ML estimates (not simulated directly).

AlGaN2(0001) covered by EuSi2 by ML-r²SCAN with HSE06 band edges (remark: this method failed a lab check) -> n-type SBH 0.89 eV
LaS on BP(110) by ML-r²SCAN with HSE06 band edges (remark: this method failed a lab check) -> n-type SBH 1.40 eV
InAs(100) covered by LaC2 by ML-r²SCAN with HSE06 band edges (remark: this method failed a lab check) -> n-type SBH -0.71 eV
GaAs(100) covered by Cr3Ga by ML-r²SCAN with HSE06 band edges (remark: this method failed a lab check) -> n-type SBH 0.68 eV
MgIr2 on Ge(001) by ML-r²SCAN with HSE06 band edges (remark: this method failed a lab check) -> n-type SBH 0.54 eV
Nb on diamond(110) by ML-r²SCAN with HSE06 band edges (remark: this method failed a lab check) -> n-type SBH 4.41 eV
α-Ga2O3(0001) covered by Y3Au2 by ML-r²SCAN with HSE06 band edges (remark: this method failed a lab check) -> n-type SBH 0.00 eV
AlGaN2(000-1) covered by VPt by ML-r²SCAN with HSE06 band edges (remark: this method failed a lab check) -> n-type SBH 1.97 eV
Sm on SiGe(001) by ML-r²SCAN with HSE06 band edges (remark: this method failed a lab check; 4f levels left out) -> n-type SBH 0.28 eV
ZnO(000-1) covered by ZrMo2 by ML-r²SCAN with HSE06 band edges (remark: this method failed a lab check) -> n-type SBH 0.14 eV
AlN(000-1) covered by Sb by ML-r²SCAN with HSE06 band edges (remark: this method failed a lab check) -> n-type SBH 2.95 eV
6H-SiC(0001) covered by Tb by ML-r²SCAN with HSE06 band edges (remark: this method failed a lab check; 4f levels left out) -> n-type SBH 0.91 eV
β-Ga2O3(001) covered by PtGa2 by ML-r²SCAN with HSE06 band edges (remark: this method failed a lab check) -> n-type SBH 0.97 eV
LaRh2 on 6H-SiC(000-1) by ML-r²SCAN with HSE06 band edges (remark: this method failed a lab check) -> n-type SBH 1.09 eV
InGaP2(110) covered by ScGa by ML-r²SCAN with HSE06 band edges (remark: this method failed a lab check) -> n-type SBH 0.64 eV
AlN(000-1) covered by MgIr2 by ML-r²SCAN with HSE06 band edges (remark: this method failed a lab check) -> n-type SBH 2.33 eV